Values estimated by a neural network for possibly hypothetical materials (not calculations)

ML-r²SCAN+U predicts that orthorhombic perovskite CoYO3 has an A_U of 0.206. ML-r²SCAN predicts that Mn12CaSrP8 (P6_3/mcm) has an A_U of 0.097. ML-r²SCAN predicts that Hf3TaN2 (P-3m1) has an A_U of 0.43. ML-r²SCAN gives Pd2Ni6Dy3 (R-3) an A_U of 0.224. ML-r²SCAN+rVV10 predicts that NiAl2Mn2Sc6Te (P-3m1) has an A_U of 1.17. ML-r²SCAN predicts that PtAlLaP2 (I-4m2) has an A_U of 1.80. ML-r²SCAN gives La12Si8PdPt7N12 (I4/mmm) an A_U of 0.160. ML-r²SCAN gives Pd5CrAs (P4/mmm) an A_U of 0.45. ML-r²SCAN predicts that Ti3Al3In2FeW9C (I4mm) has an A_U of 0.37. ML-r²SCAN predicts that Ca4InTi5 (P4/mmm) has an A_U of 1.15. ML-r²SCAN predicts that Zn4EuC (P6/mmm) has an A_U of 0.39. ML-r²SCAN+rVV10 predicts that NiMg3Sb (P-3m1) has an A_U of 2.05.